These calculated values have been blurred a little, so none is exact

Task: estimate the approximate HSE06 result for Ba on Hf's site next to La on Hf's site in monoclinic HfO2 (P21/c) (remark: the host may rearrange around Ba_Hf–La_Hf(-1); the host may rearrange around Ba_Hf(0)).
Answer: energy gain upon Ba_Hf(0) + La_Hf(-1) → Ba_Hf–La_Hf(-1) 0.26 eV

Q: What does approximate HSE06 give for the nearest-neighbour pair of the H interstitial and Sn occupying one Ga site in crystalline InGaZnO4, with Ga and Zn ordered in rows?
A: The binding energy of the complex formed via Sn_Ga(+1) + H_i(+1) + 2 e⁻ → Sn_Ga–H_i(0) is -0.4 eV.

Q: What does approximate HSE06 give for the 1NN complex of a single Sc atom replacing Si with the Ti_Si substitutional defect in 4H-SiC (P63mc)?
A: The fixed-charge binding energy for Sc_Si(0) + Ti_Si(0) → Sc_Si–Ti_Si(0) is -0.23 eV.

Q: What does approximate HSE06 give for Ta on Sn's site next to a vacancy of Sn in tetragonal rutile SnO2 (remark: Ta_Sn–v_Sn(+1) can rearrange into a lower defect; the host may rearrange around Ta_Sn–v_Sn(+1); Ta_Sn–v_Sn can rearrange into a lower defect; v_Sn(0) can rearrange into a lower defect; the host may rearrange around v_Sn(0); v_Sn can rearrange into a lower defect)?
A: The binding energy (attraction positive) for Ta_Sn(+1) + v_Sn(0) → Ta_Sn–v_Sn(+1) is 1.35 eV.

Task: estimate the approximate HSE06 result for C occupying one B site and an empty B lattice site on neighbouring sites in cubic BN.
Answer: energy lowering upon pairing, C_B(+1) + v_B(0) → C_B–v_B(+1) 0.74 eV

Q: What does approximate HSE06 give for substitutional Ca on the Zr sublattice next to a Ca atom occupying a Zr site in monoclinic ZrO2 (remark: the host may rearrange around Ca_Zr–Ca_Zr(-1); the host may rearrange around Ca_Zr(0))?
A: The fixed-charge binding energy (q = -1) is 0.78 eV.

Q: What does approximate HSE06 give for the Zn-on-Ga substitution adjacent to interstitial Li in β-Ga2O3?
A: The Fermi-level-dependent binding energy at mid-gap is 0.67 eV.

Task: estimate the approximate HSE06 result for an extra O atom between lattice sites next to a single F atom replacing O in cubic Y2O3 (Ia-3) (remark: F_O–O_i(-1) has rearranged away from the named sites).
Answer: reaction energy gain for F_O(+1) + O_i(-2) → F_O–O_i(-1) 1.45 eV

Q: What does approximate HSE06 give for a complex of a boron atom occupying a gallium site and calcium at a gallium site in wurtzite GaN?
A: The E_B (neutral) is 1.12 eV.

Q: What does approximate HSE06 give for a nearest-neighbor pair of a vacant O site and F at an O site in α-quartz SiO2 (remark: the host may rearrange around F_O(0))?
A: The binding energy (positive if they attract) (between neutral defects) is 0.4 eV.

Task: estimate the approximate HSE06 result for a vacant O site in the first coordination shell of substitutional F on the O site in rutile TiO2 (P42/mnm) (remark: sensitive to the host's soft mode; F_O–v_O(+3) may not be converged).
Answer: binding energy (positive if they attract) (Fermi level at the host's own trapped hole's level) 0.03 eV

Q: What does approximate HSE06 give for a complex of a Ta_Mo substitution and a missing Mo atom in 2H-MoS2?
A: The binding energy (positive if they attract) (Ta_Mo(-1) + v_Mo(0) → Ta_Mo–v_Mo(-1)) is -0.11 eV.

Q: What does approximate HSE06 give for the Al_Zr-Sr_Hf complex in HfZrO4 (Pc) (an ordered alloy)?
A: The binding energy with the Fermi level at the conduction band's bottom is 0.16 eV.

Task: estimate the approximate HSE06 result for a complex of Si substituting for C and a C_i interstitial in cubic diamond (C).
Answer: binding energy at E_F = the conduction band's bottom 3.11 eV

Task: estimate the approximate HSE06 result for substitutional O on the N sublattice beside Ge in place of one Si atom in β-Si3N4 (remark: the host may rearrange around O_N(-1)).
Answer: binding energy associated with Ge_Si(0) + O_N(-1) → Ge_Si–O_N(-1) 2.06 eV

Task: estimate the approximate HSE06 result for the nearest-neighbour pair of the N-on-O substitution and the O vacancy in rhombohedral LaAlO3 (R-3c) (remark: N_O–v_O(+5) may not be converged).
Answer: binding energy of the +5 complex 0.01 eV